| formula | symmetry | theory | light transmittance τv of a 10 nm layer [%] |
|---|---|---|---|
| HoMg2Zn2Pd7 | P4 | ML-r2SCAN | 27.7 |
| CaLa₂HfP₄ | P2/m, no. 10 | ML-r2SCAN | 41.1 |
| Fe₄ZnGa | Imma, no. 74 | ML-r2SCAN | 27.6 |
| La₃Mn₂Al₅Ir₃Au₈ | I4/mmm, no. 139 | ML-r2SCAN | 29.2 |
| CaHfCu₁₀ | Pmmm, no. 47 | ML-r2SCAN | 34.5 |
| Mg₃Cu₃Ge₅Pd | R3, no. 146 | ML-r2SCAN | 21.3 |
| Ca3Rh3Sn | Cmcm | ML-r2SCAN | 30.4 |
| Ba₃Mg₇In₂ | R-3m, no. 166 | ML-r2SCAN | 29.5 |
| Pd₈Al₂Si | C2/m, no. 12 | ML-r2SCAN | 28.3 |
| PtCrCu | P4/nmm, no. 129 | ML-r2SCAN | 17.1 |
| NiInZrS3 | P-1 | ML-r2SCAN | 39.9 |
| Ti₆Nb₂Tl₂Cr₃In | P6₃/mmc, no. 194 | ML-r2SCAN | 18.3 |
| CuZn₂ | Pnma, no. 62 | ML-r2SCAN | 34.5 |
| Sc₂LuS | R-3m, no. 166 | ML-r²SCAN+rVV10 | 33.4 |
| Hf4MgAu5 | P4/mmm | ML-r2SCAN | 39.3 |
| LaNiRhAl₂ | P4/nmm, no. 129 | ML-r2SCAN | 24.6 |
| Pb₅Cu | C2/m, no. 12 | ML-r2SCAN | 17.1 |
| Mg9Sc4B3 | P6222 | ML-r2SCAN | 29.2 |
| Cr₂PtB₆ | P6/mmm, no. 191 | ML-r2SCAN | 24.2 |
| Y₃Al₉Ag₂Pb₂ | Pm, no. 6 | ML-r2SCAN | 15.2 |
| CsZn₇ | R-3m, no. 166 | ML-r2SCAN | 15.3 |
| Pr5Ir2Ga | I4/mcm | ML-r2SCAN | 23.1 |
| Ba₈Y₅Zn₁₂Ir₉ | Im-3m, no. 229 | ML-r2SCAN | 29.2 |
| V₅CSb₃ | P6₃/mcm, no. 193 | ML-r2SCAN | 23.8 |